Estimated by a model fitted to DFT

Formula & Theory & Remark & Ideal work of separation [J/m²] \\
\hline
zirconium monosilicide (010) (Cmcm) on NbIr3 (110) (Pm-3m) & ML-r2SCAN+rVV10 & - & 4.79 \\
Fm-3m LaMg3(110) on P63/mmc Ti2AlC(0001) & ML-r2SCAN+rVV10 & - & 2.68 \\
lithium telluride (110) (Fm-3m) on Ba2ZnAs2 (010) (Ibam) & ML-r2SCAN+rVV10 & - & 0.51 \\
Fm-3m Pb(111) on C2/m TaAs2(20-1) & ML-r2SCAN+rVV10 & - & 1.32 \\
R-3m Bi2Te2S(0001) on P63/m Si3N4(0001) & ML-r2SCAN+rVV10 & - & 0.95 \\
aluminum diboride (10-12) (P6/mmm) on hafnium disilicide (021) (Cmcm) & ML-r2SCAN+rVV10 & - & 1.99 \\
molybdenum (110) (Im-3m) on strontium titanate (100) (Pm-3m) & ML-r2SCAN+rVV10 & this method failed a lab check: work of separation & 2.17 \\
W(110) on YSi(111) (CrB structure) & ML-r2SCAN+rVV10 & this method has passed no lab check, and failed one on pairs that react & 3.31 \\
Pm-3m HoTl(110) on P42/mnm RuO2(101) & ML-r2SCAN+rVV10 & - & 3.49 \\
cobalt aluminide (110) on top of anti-anatase-type dimolybdenum nitride (101) & ML-r2SCAN+rVV10 & this method has passed no lab check, and failed one on pairs that react & 3.48 \\
Ag(001) on TiO2(110) (rutile structure) & ML-r2SCAN+rVV10 & this method failed a lab check: a work of adhesion's change between two substrates & 1.07 \\
cadmium diarsenide (100) (I4_122) on calcium chloride (110) (Pnnm) & ML-r2SCAN+rVV10 & - & 0.34 \\
vanadium nitride (100) (Fm-3m) on indium phosphide (100) (F-43m) & ML-r2SCAN+rVV10 & this method failed a lab check: work of separation & 1.12 \\
nickel (001) on top of rutile-type osmium dioxide (101) & ML-r2SCAN+rVV10 & this method has passed no lab check, and failed one on pairs that react & 3.11 \\
yttrium monoselenide (100) (Fm-3m) on barium zirconate (100) (Pm-3m) & ML-r2SCAN+rVV10 & this method failed a lab check: work of separation & 1.29 \\
magnesium fluoride (110) (P4_2/mnm) on rubidium chloride (110) (Fm-3m) & ML-r2SCAN+rVV10 & - & 0.61 \\
NbIr3 (111) (Pm-3m) on SrMg2Bi2 (0001) (P-3m1) & ML-r2SCAN+rVV10 & this method failed a lab check: work of separation & 2.12 \\
lanthanum monoselenide (100) (Fm-3m) on ThIr5 (10-10) (P6/mmm) & ML-r2SCAN+rVV10 & - & 2.76 \\
CoGa (110) (Pm-3m) on cadmium metaarsenate (10-10) (P-31m) & ML-r2SCAN+rVV10 & this method failed a lab check: work of separation & 2.11 \\
Pnma NdGaO3(100) on Fm-3m BaF2(110) & ML-r2SCAN+rVV10 & - & 0.91 \\
dinickel germanide (001) (Pnma) on beryllium sulfide (100) (F-43m) & ML-r2SCAN+rVV10 & this method failed a lab check: work of separation & 1.77 \\
YPt3 (110) (Pm-3m) on palladium ditelluride (0001) (P-3m1) & ML-r2SCAN+rVV10 & - & 2.35 \\
Zr3GeO8 (001) (I-42m) on dicalcium stannide (100) (Pnma) & ML-r2SCAN+rVV10 & - & 1.16 \\
titanium ditelluride (0001) (P-3m1) on Cu2SiSe3 (010) (Cc) & ML-r2SCAN+rVV10 & this method failed a lab check: work of separation & 0.23 \\